| formula | symmetry | case | method | remark | result |
|---|---|---|---|---|---|
| LaV<sub>2</sub>Ir<sub>8</sub>Pt<sub>2</sub>Rh | No. 191 | - | ML-r2SCAN | - | Drude plasma frequency 4.01 eV |
| TiPt<sub>3</sub>/Si(100) Schottky contact, with Ti segregated at the interface | - | - | ML-r2SCAN with HSE06 band edges | this method failed a lab check | E<sub>c</sub> − E<sub>F</sub> at the interface 0.58 eV |
| Rh(001) on Ta2O5(100) (B-type pentoxide structure) | - | - | ML-r2SCAN+rVV10 | this method failed a lab check | W<sub>sep</sub> 1.55 J/m² |
| LaCd<sub>2</sub>Ag<sub>3</sub>Se<sub>5</sub> | No. 166 | - | ML-r2SCAN+rVV10 | - | bulk elastic modulus 64 GPa |
| YGaTeO6 | P21 | (10-1) surface | ML-r2SCAN | - | surface energy σ 1.31 J/m² |
| CaPd<sub>2</sub>Si<sub>2</sub> | No. 129 | - | ML-r2SCAN | - | predicted E<sub>g</sub> 0.00 eV |
| Mg2Ga5Co2Mo2 | I4/mmm | - | ML-r2SCAN | - | resistivity ρ at 300 K 34.0 micro-ohm cm |
| Th<sub>3</sub>TaTiAl<sub>2</sub>Rh | No. 21 | - | ML-r2SCAN | - | predicted E<sub>g</sub> 0.00 eV |
| amorphous Y25Hf48H27 at 2.183 g/cm³ | - | - | ML-r2SCAN+rVV10 | a learned potential made the glass | Young's modulus 76 GPa |
| Y<sub>12</sub>Si<sub>5</sub>Sb<sub>5</sub>Te<sub>2</sub> | No. 12 | - | ML-r2SCAN+rVV10 | - | modulus of rigidity 44.8 GPa |
| TaNb<sub>6</sub>Al | No. 139 | - | ML-r2SCAN | - | bulk elastic modulus 173 GPa |
| ScHfAl | No. 62 | (100) slab | ML-r2SCAN | - | electron work function 3.16 eV |